Approximate values from a learned model for real and hypothetical materials (not simulated directly):

Within ML-r²SCAN, the (010) surface plane of monoclinic Ga₅P₃Se₃ (#8) is found to have a surface energy of 0.6 J/m².
Within ML-r²SCAN, the interface between CuAl and AlGaN₂ (10-10) is found to have an interface energy per unit area of 1.0 J/m².
amorphous silicon aluminum boron oxide (Al/(Si+Al+B) = 0.29, B/(Si+Al+B) = 0.26) was studied in ML-r2SCAN+rVV10 (remark: a learned potential made the glass), where its Young modulus equals 63 GPa.
a GaN channel with an a-Lu₀.₉Ta₀.₁O₁.₆ dielectric was studied in ML-r2SCAN with hybrid band edges (remark: a learned potential made the glass; this method failed a lab check), where its ΔE_c (Lu₀.₉Ta₀.₁O₁.₆ relative to GaN) equals 1.5 eV.
Within ML-PBEsol, the (0001) surface plane of hexagonal Hf₅C₂ (#194) is found to have a work function φ of 4.6 eV.
The (100) surface plane of orthorhombic SrHf₅ (#62) was studied in ML-r²SCAN, where its surface energy equals 0.9 J/m².
Within ML-r²SCAN, Ba2MgTiC4N8 (Pbca) is found to have a static dielectric constant of 14.
Within ML-r2SCAN with hybrid band edges, a 1L-MoS₂ channel with an a-Tb₀.₉Ga₀.₁O₁.₅ dielectric (remark: a learned potential made the glass; this method failed a lab check; 4f levels left out) is found to have a ΔE_c (Tb₀.₉Ga₀.₁O₁.₅ relative to MoS₂) of 3.2 eV.
Within ML-r²SCAN, orthorhombic ZnAlAsSe (#43) is found to have a Tr(κ_L)/3 of the isotopically pure material at 300 K (BTE, r2SCAN functional) of 14 W m-1 K-1.
Within ML-r²SCAN, SmMnB4 (Pbam) is found to have a mean linear CTE at 300 K of 7 ppm/K.
The Ba–Ca exchange defect in tetragonal BaCa₂GaO₄F (#140) (charge: 0) was studied in ML-r²SCAN, where its formation energy of a pair of neighbouring anti-site defects equals 1.7 eV.
Within ML-r²SCAN, the (110) surface of Ba6Ca2SiSn16 (Ima2) is found to have a surface energy of 0.5 J/m².
A dilute solid solution of zirconium in Pd was studied in ML-r²SCAN, where its solution enthalpy referenced to the pure solute element equals -3.7 eV.
Within ML-r²SCAN, an amorphous SiO₂/HfO₂ stack with an oxide layer whose cations are 75% zirconium and 25% mercury (remark: a learned potential made the glass; this method failed a lab check; the HfO2 is largely crystalline) is found to have a threshold-voltage change (ΔV_TH) of -0.46 V.
Within ML-r2SCAN+rVV10, amorphous magnesium zinc germanium oxide (Zn/(Mg+Zn+Ge) = 0.24, Ge/(Mg+Zn+Ge) = 0.1) (remark: a learned potential made the glass) is found to have a Young modulus of 112 GPa.
kesterite-type Cu₂CoSnSe₄ was studied in ML-HSE06, where its predicted energy band gap equals 1.1 eV.
Within ML-HSE06, rhombohedral KYMgCdSeS₃ (#160) is found to have a predicted energy band gap of 2.8 eV.
Within ML-r²SCAN, the interface between ErS and diamond (100) is found to have an interface energy per unit area of 3.8 J/m².
Ga-jadeite (NaGaSi₂O₆) was studied in ML-r2SCAN+rVV10, where its formation energy equals -2.7 eV per atom.
the interface between HfIr₃ and α-Ga₂O₃ (0001) was studied in ML-r²SCAN, where its interface energy per unit area equals 0.6 J/m².
amorphous Y52Si48 oxide was studied in ML-r²SCAN (remark: a learned potential made the glass), where its ε(0) equals 11.
Within ML-r2SCAN on a learned potential's paths, Pd vacancy hopping in cubic Pd₃Si (#223) (path: the easiest) is found to have a diffusion barrier of 0.7 eV.
Within ML-PBEsol, Er6Zr2Co3SiGe9 (P63mc) is found to have an intrinsic resistivity at 300 K of 87 uOhm cm.
monoclinic ordered Mg₀.₁₂₅Zn₀.₈₇₅Se (#5) was studied in ML-r²SCAN, where its effective mass of electrons equals 0.15 m_0.